Surrogate-model predictions

{"formula": "Pm-3m ScRh3(111)/P4/mbm Hf3Si2(100) stack", "xc": "ML-estimated r2SCAN+rVV10", "work per unit area to separate the interface into two free surfaces [J m-2]": 4.36}
{"formula": "Fm-3m nickel disilicide (110)/P63/mmc Ta2AlC(0001) stack", "xc": "ML-estimated r2SCAN+rVV10", "work per unit area to separate the interface into two free surfaces [J m-2]": 4.33}
{"formula": "Pm-3m Ti3AlN(100) on Fm-3m Na2Se(111)", "xc": "ML-estimated r2SCAN+rVV10", "remark": "this method failed a lab check: work of separation", "work per unit area to separate the interface into two free surfaces [J m-2]": 0.6}
{"formula": "Pm-3m HfIr3(111) on Fd-3m HfW2(111)", "xc": "ML-estimated r2SCAN+rVV10", "work per unit area to separate the interface into two free surfaces [J m-2]": 6.02}